Estimated by a model fitted to DFT

compound; theory; work of separation W_sep [J m⁻²]
KN₃(112) (I4/mcm) with a TaBO₄(110) (I4₁/amd) overlayer; ML-r2SCAN+rVV10; 0.75